Approximate values: calculated results with some random noise added.

With exchange and correlation described by approximate HSE06 hybrid DFT, the binding energy (positive if they attract) (between neutral defects) for a Cd monovacancy neighboring a Te monovacancy (V_Cd–V_Te) in zinc-blende CdTe is about 3.14 eV.
Note that the approximate r²SCAN+rVV10 with HSE06 band edges electron barrier from the lower sheet into the upper for a HfNBr/MoSi2N4 van der Waals heterostructure is -0.38 eV.
The entry for O incorporated on the As sublattice neighboring a H interstitial defect (O_As–H_i) in zinc-blende AlAs (F-43m) records the approximate HSE06 hybrid DFT binding energy (positive if they attract) (O_As(+1) + H_i(+1) → O_As–H_i(+2)) as 0.43 eV.
Method: approximate HSE06 hybrid DFT; property: transition level above valence band (+1/0); structure: Sc incorporated on the Si sublattice neighboring an O interstitial defect (Sc_Si–O_i) in 4H-CSi (P63mc); value: 0.3 eV.
Evaluating the metastable transition level above valence band (-1/-2) for Ge incorporated on the Y sublattice neighboring Si incorporated on the Y sublattice (Ge_Y–Si_Y) in cubic O3Y2 (Ia-3) with approximate r2SCAN meta-GGA gives 4.00 eV.
The top of the highest hop in which the guest moves obtained with approximate r2SCAN meta-GGA for Be migration by the vacancy mechanism in AlAs (F-43m, zinc-blende, on Al's site, paired with a vacancy of Al, charge -4) (remark: The guest and the vacancy have formal charges of one sign, so they may repel, and be kept together only by the definition) is about 1.6 eV.
In the approximate HSE06 hybrid DFT description of Al incorporated on the Zr sublattice neighboring Ta incorporated on the Zr sublattice (Al_Zr–Ta_Zr) in monoclinic O2Zr (P21/c), the binding energy (positive if they attract) (between neutral defects) is 3.89 eV.
For reference, the approximate r²SCAN+rVV10 with HSE06 band edges electron barrier for Fm-3m ScSb(100) on F-43m AlP(110) (remark: this method failed a lab check: a barrier's change between two metals on one substrate) is about 0.56 eV.
In this work, the migration barrier (along [0 0 1]) for Ag_i diffusion in rutile O2Sn (P42/mnm, doubly positive, unpaired electrons: 1) at the approximate r2SCAN meta-GGA level is about 0.59 eV.
Next is P213 FeSi(110) on Pnma Sb2S3(100), where approximate r²SCAN+rVV10 with HSE06 band edges puts the conduction offset (film less substrate) at about 0.3 eV.
Method: approximate r²SCAN (VASP, on a learned potential's structure, cutoff ev: 450, mesh ang: 32, semicore: True); property: segregation energy per defect; structure: a Σ5(310) grain boundary in Mo with its tight atom taken out; value: about -3.4 eV.
For substitutional B on the Ga or In site at the In0.25Ga0.75As/GaAs(001) heterointerface (0.78×10¹⁴ per cm²), approximate r2SCAN meta-GGA gives the segregation energy (from the interior of GaAs) as 0.0 eV.
